These calculated values have been blurred a little, so none is exact

crystal & space group & system & theory & remark & result \\
\hline
wurtzite ZnO & - & complex of Na on the Zn site and Si in place of one Zn atom & approximate HSE06 & a level of Na_Zn may be missing & energy lowering upon pairing, Na_Zn(-1) + Si_Zn(+2) → Na_Zn–Si_Zn(+1) 1.22 eV \\
4H-SiC & - & Cl_C-P_Si complex & approximate HSE06 & - & reaction energy gain for Cl_C(-1) + P_Si(+1) + e⁻ → Cl_C–P_Si(-1) 1.71 eV \\
zinc-blende GaAs & F-43m & first-neighbour pair formed by As at a site normally held by Ga and the Ga vacancy & approximate HSE06 & As_Ga–v_Ga can rearrange into a lower defect; v_Ga can rearrange into a lower defect & defect-pair binding energy for As_Ga(+1) + v_Ga(-2) → As_Ga–v_Ga(-1) 1.4 eV \\
m-ZrO2 & - & single Sr atom replacing Zr as a nearest neighbour of substitutional Ge on the Zr site & approximate HSE06 & the host may rearrange around Ge_Zr–Sr_Zr(0); the host may rearrange around Sr_Zr(0) & binding energy (attraction positive) for Ge_Zr(0) + Sr_Zr(0) → Ge_Zr–Sr_Zr(0) 0.96 eV \\
α-Al2O3 & - & Ca_Al-Cl_O complex & approximate HSE06 & - & binding energy (positive if they attract) (between neutral defects) 8.02 eV \\
wurtzite AlN & P63mc & complex of Li replacing an Al atom and substitutional Zn on the Al sublattice & approximate HSE06 & - & binding energy in the neutral charge state 0.02 eV \\
wurtzite GaN & - & complex of substitutional Ca on the Ga site and substitutional Al on the Ga site at nearest-neighbour separation & approximate HSE06 & - & binding energy with pair and constituents neutral 0.33 eV \\
ferroelectric orthorhombic HfO2 & - & Al_Hf-Si_Hf pair & approximate HSE06 & - & equilibrium binding energy at the conduction band's bottom 0.19 eV \\
monoclinic Ga2O3 & - & Ca on Ga's site next to Li on Ga's site & approximate HSE06 & the host may rearrange around Ca_Ga–Li_Ga(+1) & charge-conserving binding energy for Ca_Ga(0) + Li_Ga(+1) → Ca_Ga–Li_Ga(+1) 1.71 eV \\
zinc-blende SiGe & - & complex of Sb replacing a Si atom and a F_i interstitial, an ordered alloy & approximate HSE06 & F_i can rearrange into a lower defect & binding energy of the pair in charge state 0 0.7 eV \\
bixbyite Y2O3 & - & F_O-Zr_Y complex & approximate HSE06 & - & binding energy (positive if they attract) (F_O(+1) + Zr_Y(+1) → F_O–Zr_Y(+2)) -0.58 eV \\
HfZrO4 & Pc & complex of substitutional Al on the Hf sublattice and substitutional N on the O sublattice, an ordered alloy & approximate HSE06 & the host may rearrange around Al_Hf–N_O(+6); Al_Hf–N_O(+6) may not be converged; the host may rearrange around Al_Hf(+1); the host may rearrange around N_O(+5); N_O(+5) may not be converged & binding energy (positive if they attract) (Al_Hf(+1) + N_O(+5) → Al_Hf–N_O(+6)) 3.07 eV \\
α-quartz SiO2 & P3221 & N_O-Cu_i complex & approximate HSE06 & the host may rearrange around N_O–Cu_i(-2); the host may rearrange around Cu_i(-1) & binding energy evaluated at the conduction band's bottom 0.11 eV \\
diamond cubic Si & Fd-3m & nearest-neighbour pair of substitutional Te on the Si site and a single H interstitial & approximate HSE06 & - & fixed-charge binding energy (q = +1) 2.46 eV \\
Ge-I & - & 1NN complex of C occupying one Ge site with the Sn-on-Ge substitution & approximate HSE06 & - & binding energy when E_F lies at the conduction band's bottom 0.33 eV \\